Surrogate-model predictions (not simulated directly).

| compound | space group | case | theory | remark | result |
|---|---|---|---|---|---|
| Br8 Cs6 Sr1 | Fm-3m, cubic | - | ML-r2SCAN+rVV10 | - | hole mass 6.3 m_e |
| 1L-PtS2 contacted by Rh(110) | - | - | ML-r2SCAN+rVV10 | - | unrelaxed work of separation 2.28 J/m² |
| film of YAu on Ga2AsP(001) | - | - | ML-DFT (r2SCAN) | - | interface energy -0.53 J/m² |
| La2 Sn3 Zn3 | Pmmm, orthorhombic | - | ML-DFT (r2SCAN) | - | shear modulus 31.1 GPa |
| Co9 Fe4 Ir3(1 0 0) | I4/mcm, tetragonal | - | ML-DFT (r2SCAN) | - | surface energy 2.55 J/m² |
| Fe1 Rh2 Te4 | C2/m, monoclinic | neutral Te vacancy defect (Vac_Te), tellurium-rich environment | ML-r2SCAN+rVV10 | - | defect formation energy 2.06 eV |
| Nb6 O11 V3 | C2/m, monoclinic | - | ML-DFT-PBEsol | - | energy of formation -2.30 eV per atom |
| hexagonal Ti2AlC(0001) on a cubic CaO(100) substrate | - | - | ML-r2SCAN+rVV10 with HSE06 band edges | this method failed a lab check | electron barrier 1.02 eV |
| Fe6 Ge6 Y1 | Immm, orthorhombic | - | ML-DFT (r2SCAN) | - | plasma frequency 2.00 eV |
| KEuI3 | P-3 | - | ML-r2SCAN+rVV10 | - | energy of formation -1.80 eV per atom |
| tetragonal Sm2O2Te(103)/rhombohedral InGaZnO4(11-20) heterojunction | - | - | ML-r2SCAN+rVV10 with HSE06 band edges | 4f levels left out | valence offset (film less substrate) 2.33 eV |
| amorphous Ge56Ta33Te6Zr5 oxide | - | - | ML-r2SCAN with HSE06's shift | a learned potential made the glass; this method failed a lab check | predicted Tauc gap 4.86 eV |
| CsK2Ga(PO4)2 | C2 | - | ML-DFT (r2SCAN) | - | electronic permittivity 2.44 |
| Ag1 Cd16 O48 Ti3 Zr12(-1 1 2) | P1, triclinic | - | ML-DFT (r2SCAN) | - | surface energy 1.10 J/m² |
| Cu4NiIn3Te8 | P-4 | (111) surface | ML-DFT (r2SCAN) | - | adsorption energy of H by r2SCAN -0.08 eV |
| H26C17Br2N4O3 | P31m, trigonal | - | ML-hybrid DFT (HSE06) | - | predicted band gap 4.38 eV |